Surrogate-model predictions

surrogate r2SCAN gives germanium diffusing interstitially in ZnS (zinc sulfide) (space group F-43m, #216) (zinc-blende, net charge 0) a migration barrier of 0.78 eV.
ML-estimated HSE06 predicts that the tin–iodine complex (Sn_Hf–I_O) in baddeleyite-type hafnium oxide (remark: shallow levels aren't counted) has a (-/3-) level relative to the valence band maximum of 5.4 eV.
surrogate HSE06 gives the potassium–calcium complex (K_Ga–Ca_Ga) in wurtzite gallium nitride (space group P63mc, #186) (remark: shallow levels aren't counted) a (2-/3-) level relative to the valence band maximum of 2 eV.
surrogate r2SCAN predicts that V_Ta-mediated Sb_Ta diffusion in TaN (tantalum nitride) (space group P-6m2, #187) (WC-type) has a migration barrier of 3.51 eV.